Estimates, from a fitted model

# ML-estimated band gap energy [electronvolts]; ML-estimated ΔH_f [eV per atom]
Mg₀.₆Ca₀.₄O is 7.13 -3.17
CsGaAgF₆ is 2.46 -2.45
Cd₆Ga₂Se₅S₄ is 2.21 -0.76
RbCo(SeO₄)₂ is 2.86 -1.14
La6Ho2Zr3As2O23 is 4.62 -3.47
S₀.₉₅O₀.₀₅ is 2.65 -0.07
Sr₀.₉Ca₀.₁Tm₂O₄ is 5.49 -3.72
Y₂(CN₂)₃ is 4.11 -0.83